# Surrogate-model predictions for possibly hypothetical materials (not calculations)

crystal	symmetry	method	remark	predicted band gap [eV]
K3AlP2Se5S6	I-4m2, tetragonal	an ML model of an optimally tuned hybrid with spin-orbit coupling	-	3.59
InP8O12(PF6)	Pmmm	ML-HSE06	-	4.46
FeZr6H2O4N2·2H2O	P-1	ML-HSE06	-	0.36
Zn2AlAsSe2	Cmc21	ML-DD-RSH-CAM with spin-orbit coupling	-	2.82
La4PTe2Se	P2/m, monoclinic	ML-HSE06	-	0.00
K2HgTiSe4	I-42m, tetragonal	ML-HSE06	-	2.41
CsIn5Hf2(BO3)8	R-3, rhombohedral	ML-DD-r2SCANH with spin-orbit coupling	-	6.80
Rb2MgCl4	I4/mmm, tetragonal	ML-HSE06	-	6.29
Ca5Ge2N6	P212121	ML-G0W0 with spin-orbit coupling	-	3.57
BaLi2SiSe2S2	C2, monoclinic	ML-HSE06	-	3.30
Li2SrCl4	Cmmm, orthorhombic	ML-HSE06	-	6.74
Sc6V3Co3Pd3C4	P-6, hexagonal	ML-HSE06	-	0.00
Mg12Zn3AlSe16	R3m, rhombohedral	ML-HSEsol	-	1.20
Na3VO4·3H2O	R3, rhombohedral	ML-GW (G₀W₀@r2SCAN)	-	7.24
Ba9Dy4Hf6O27	Pc	ML-G0W0 with spin-orbit coupling	4f levels left out	5.95
K5Mg5P4ClO17	P-1, triclinic	ML-HSE06	-	6.27
Zn12H14I2N2O8	P-1, triclinic	ML-HSE06	-	3.11
TlAc(SeO3)2	R-3	ML-HSE06	-	4.86
Al2B2PSO10	Cmcm, orthorhombic	ML-HSE06	-	5.70
Ba3CaCe4P8	R-3m, rhombohedral	ML-GW (G₀W₀@r2SCAN)	-	1.24
CaNiCrS(PS4)2	Pnma, orthorhombic	ML-HSE06	-	1.50
SrCa3Sn2	Pmc2_1, orthorhombic	ML-HSE06	-	0.57
calcium zirconate	Ima2, orthorhombic	ML-HSE06	-	5.49
RbAlSe2	C2/c, monoclinic	ML-HSE06	-	3.70